# Values estimated by a neural network for real and hypothetical materials

With ML-r2SCAN+rVV10, we obtain for amorphous S-P-In (6 at.% P and 5 at.% In, balance S) (remark: a learned potential made the glass) an elastic modulus of 12.0 GPa.
With ML-HSE06, we obtain for hexagonal Tl$_{2}$Ga$_{2}$Si$_{2}$Ge$_{2}$Te$_{7}$ [P6$_{3}$mc] a predicted band-gap energy of 0.90 eV.
With ML-r2SCAN+rVV10, we obtain for Ba3HgSe4 [P-43m] (at 300 K) a monoisotopic lattice thermal conductivity of 0.72 W m⁻¹ K⁻¹.
Calculations on hexagonal YbTa$_{7}$O$_{19}$ [P$\bar{6}$c2] with ML-r2SCAN yield a hole effective mass of 7.9 m_0.